Note: every value here is a machine-learned estimate of the named method's result; none was calculated or measured. Some random noise has been added.

Within the ML-r2SCAN+rVV10 approximation, the relaxed separation work (lower of the values for leaving the impurity on the film or on the substrate) for the Ag(001)/Ga2O3(100) (β-gallia structure) interface after the addition of 4.3e14 atoms/cm² of C (remark: this method failed a lab check: a work of adhesion's change between two substrates) takes the value about 0.36 J/m².
[ML-r2SCAN+rVV10] The relaxed work of adhesion for Fe(110) deposited over 5.6 atoms of Si per square nanometre on TiN(001) (rock salt structure) (remark: this method has passed no lab check, and failed one on pairs that react) is 2.2 J/m2.
We report the ML-r2SCAN+rVV10 separation energy per unit area (after relaxation, impurity kept on the side that minimizes the energy) for ilmenite-type ZnTiO3(0001) covered first with Ti at an areal density of 4.5 nm^-2 and then with Ir(111) (remark: this method failed a lab check: a work of adhesion's change between two substrates) as 3.6 J/m2.
For a film of Zr(0001) on Hf-ended aluminium diboride-type HfB2(0001) with N at a dose of 1.0e15 cm^-2 at the interface (remark: not checked against measurements), we find the ML-r2SCAN relaxed film-substrate work of separation to be 4.3 J/m².
Applied to S-ended Ti2SC(0001) (211 MAX structure) coated with Sb(0001), with an amount of C equivalent to 0.57 ML at the boundary (remark: not checked against measurements), ML-r2SCAN gives the relaxed adhesion energy (work per area to split the interface, minimized over which surface keeps the impurity) as 0.1 J/m².
The value we adopt for the ML-r2SCAN+rVV10 interfacial work of separation of Sn(100) in contact with δ-MoN-type MoN(0001) across an interface containing 7.9e14 atoms/cm² of Cl (remark: this method has passed no lab check, and failed one on pairs that react) is 1.0 J/m2.
